These calculated values have been blurred a little, so none is exact

Calculations on S_N–V_N pair [+2] in BN [F-43m] (zinc-blende) with approximate r2SCAN yield a kinetic barrier to long-range diffusion (in all three dimensions) of 7.36 eV.